Surrogate-model predictions

Compound  Theory  Remark  Work per unit area to separate the interface into two free surfaces [J/m²]
orthorhombic TiGe2 (001)/orthorhombic Si2N2O (010)  ML-r2SCAN+rVV10  this method failed a lab check: work of separation  2.05
face-centered cubic Pd (111)/hexagonal TaSi2 (0001)  ML-r2SCAN+rVV10  -  5.06
TiSi2 (021) [Cmcm]/cubic FeNi3 (110)  ML-r2SCAN+rVV10  -  4.35
cubic Fe3O4 (100)/matlockite-type NdOCl (001)  ML-r2SCAN+rVV10  this method failed a lab check: work of separation  0.76